Within ML-r²SCAN+rVV10, the barium indium antimonide BaIn2Sb2 (P63/mmc, No. 194) (remark: without LO-TO splitting) is found to have a maximum zone-center phonon frequency (no LO-TO splitting) of 173 cm^-1.
The (001) facet of YBO3 (P21/c, No. 14) was studied in ML-r²SCAN+rVV10, where its γ_surf equals 1.17 J/m^2.
Within ML-r²SCAN+rVV10, Sr2Sb3 (P21/c) (remark: without LO-TO splitting) is found to have a maximum zone-center phonon frequency (no LO-TO splitting) of 168 cm^-1.
the VIr3/AlGaSb2(001) contact was studied in ML-r²SCAN with HSE06 band edges (remark: this method failed a lab check), where its electron Schottky barrier equals 0.58 eV.
the barium indium oxide Ba7In3O2 (Cmmm, No. 65) was studied in ML-r²SCAN+rVV10, where its unscreened plasma frequency equals 2.07 eV.
Pnma SrHfO3(010) on F-43m BAs(110) was studied in ML-r²SCAN+rVV10 with HSE06 band edges, where its barrier height for holes going from SrHfO3 to BAs equals -2.76 eV.
the silver zinc indium selenide Ag16ZnIn15Se32 (P3m1, No. 156) was studied in ML-r²SCANh, where its heat of formation equals -0.54 eV per atom.
The point defect Sr_Ag in potassium silver arsenide K3Ag3As2 (R-3m, No. 166) was studied in ML-hybrid DFT (HSE06) (remark: further charges may be stable), where its trap level Et − Ev (1+/0) equals 1.50 eV.
Within ML-G0W0 with spin-orbit coupling, SrCa2SnTe4 (P-42m) is found to have an estimated energy gap of 0.93 eV.
Within ML-r²SCAN+rVV10 with HSE06 band edges, the point defect F_Te in indium telluride In2Te3 (I41md, No. 109) (in the growth that favours it most) (remark: further charges may be stable) is found to have a defect formation energy at mid-gap of 1.42 eV.
Within ML-r²SCAN+rVV10, the (01-18) facet of lanthanum scandium antimonide LaScSb2 (R-3m, No. 166) is found to have a workfunction of 4.07 eV.
a-Co67Zr15Al8B10 was studied in ML-DFT (r2SCAN) (remark: a learned potential made the glass; the modulus is about 15% above a fully relaxed glass's), where its modulus of elasticity equals 143 GPa.
Within ML-r²SCAN with hybrid band edges, the a-Dy2O3/Si3Ge interface (remark: a learned potential made the glass; this method failed a lab check; 4f levels left out) is found to have a CBO (Dy2O3 relative to Si3Ge) of 1.71 eV.
Within ML-r²SCAN+rVV10, RbNa8As2Se2S (Cm, No. 8) is found to have a CBM effective mass of 0.47 mₑ.
InCu2Ni2P3Rh (R-3m, No. 166) was studied in ML-DFT (r2SCAN), where its estimated energy gap equals 0.00 eV.
an indium phosphide/Al0.5Ga0.5As0.4375Sb0.5625 heterostructure on a (001) InP substrate was studied in ML-HSE06 + spin-orbit coupling (remark: this method failed a lab check), where its barrier height for holes going from InP to Al0.5Ga0.5As0.4375Sb0.5625 equals -0.69 eV.